amorphous Si91Ag9 oxide / ML-r²SCAN (remark: a learned potential made the glass) / formation energy -2.82 eV atom⁻¹
melt-quenched amorphous Sc₀.₅₄Si₀.₃₈Y₀.₀₈O₁.₁₃N₀.₃₈ / ML-r²SCAN (remark: a learned potential made the glass) / formation energy -2.87 eV atom⁻¹
melt-quenched amorphous Si₀.₄₇Ta₀.₃₂Y₀.₂₁O₁.₂N₀.₅₇ / ML-r²SCAN (remark: a learned potential made the glass) / formation energy -2.44 eV atom⁻¹
melt-quenched amorphous Ga₃₅Si₆₂Te₃ (at.%) / ML-r2SCAN+D3 (remark: a learned potential made the glass) / formation energy -0.42 eV atom⁻¹